Output of a DFT surrogate:

Calculations on MnAl₂SeO₈ (No. 65) (at a temperature of 300 K) with ML-r2SCAN+U yield a median group velocity of heat-carrying phonons of 5.19 km s⁻¹.
With ML-r2SCAN meta-GGA, we obtain for BaHg₃F₈ (No. 221) (at a temperature of 300 K) a median group velocity of heat-carrying phonons of 1.61 km s⁻¹.
Calculations on Sn2P2O7 (P-1) (at 300 K) with ML-r2SCAN meta-GGA yield a median group velocity of heat-carrying phonons of 1.76 km s⁻¹.
Calculations on LiGdTe₂ (No. 122) (at a temperature of 300 K) with ML-r2SCAN+rVV10 yield a median group velocity of heat-carrying phonons of 1.41 km s⁻¹.
With ML-r2SCAN meta-GGA, we obtain for AgBiThSe4 (P4mm) (at 300 K) a median group velocity of heat-carrying phonons of 1.43 km s⁻¹.
With ML-r2SCAN+rVV10, we obtain for CdAl₂Se₄ (No. 82) (at a temperature of 300 K) a median group velocity of heat-carrying phonons of 2.06 km s⁻¹.
Calculations on Ni(OH)F (No. 19) (at a temperature of 300 K) with ML-r2SCAN meta-GGA yield a median group velocity of heat-carrying phonons of 3.07 km s⁻¹.
Calculations on Mn₇ZnSe₈ (No. 11) (at a temperature of 300 K) with ML-r2SCAN meta-GGA yield a median group velocity of heat-carrying phonons of 2.01 km s⁻¹.
Calculations on Ca₂Al₆SbAs₅ (No. 19) (at a temperature of 300 K) with ML-r2SCAN+rVV10 yield a median group velocity of heat-carrying phonons of 2.52 km s⁻¹.
With ML-r2SCAN meta-GGA, we obtain for IrPSe (No. 198) (at a temperature of 300 K) a median group velocity of heat-carrying phonons of 3.06 km s⁻¹.
With ML-r2SCAN+rVV10, we obtain for Ba₇CaCu₄Te₁₂ (No. 8) (at a temperature of 300 K) a median group velocity of heat-carrying phonons of 1.51 km s⁻¹.
Calculations on BiGeAsO₆ (No. 102) (at a temperature of 300 K) with ML-r2SCAN+U yield a median group velocity of heat-carrying phonons of 2.76 km s⁻¹.
Calculations on AgCuZnSiTe₄ (No. 82) (at a temperature of 300 K) with ML-r2SCAN+rVV10 yield a median group velocity of heat-carrying phonons of 1.75 km s⁻¹.
Calculations on Ca4YO(BO3)3 (Cm) (at 300 K) with ML-r2SCAN meta-GGA yield a median group velocity of heat-carrying phonons of 2.82 km s⁻¹.
With ML-r2SCAN+U, we obtain for Sr₄BTaO₈ (No. 65) (at a temperature of 300 K) a median group velocity of heat-carrying phonons of 2.94 km s⁻¹.
With ML-r2SCAN+rVV10, we obtain for AgBiTe₂ (No. 122) (at a temperature of 300 K) a median group velocity of heat-carrying phonons of 1.065 km s⁻¹.
With ML-r2SCAN+rVV10, we obtain for KCuPaS3 (Cmcm) (at 300 K) a median group velocity of heat-carrying phonons of 1.94 km s⁻¹.
With ML-r2SCAN meta-GGA, we obtain for BaTaPO₆ (No. 163) (at a temperature of 300 K) a median group velocity of heat-carrying phonons of 2.44 km s⁻¹.
Calculations on ScCrV₂O₆ (No. 1) (at a temperature of 300 K) with ML-r2SCAN+U yield a median group velocity of heat-carrying phonons of 4.21 km s⁻¹.
With ML-r2SCAN+rVV10, we obtain for GaInTeS (No. 24) (at a temperature of 300 K) a median group velocity of heat-carrying phonons of 1.66 km s⁻¹.
With ML-r2SCAN meta-GGA, we obtain for Ba₂CoN₂ (No. 139) (at a temperature of 300 K) a median group velocity of heat-carrying phonons of 2.01 km s⁻¹.
Calculations on Y₂NbO₄(PO₄) (No. 119) (at a temperature of 300 K) with ML-r2SCAN meta-GGA yield a median group velocity of heat-carrying phonons of 3.55 km s⁻¹.
Calculations on YAlCoF6 (P312) (at 300 K) with ML-r2SCAN+U yield a median group velocity of heat-carrying phonons of 2.87 km s⁻¹.
With ML-r2SCAN+rVV10, we obtain for MgCdHfS₄ (No. 74) (at a temperature of 300 K) a median group velocity of heat-carrying phonons of 2.30 km s⁻¹.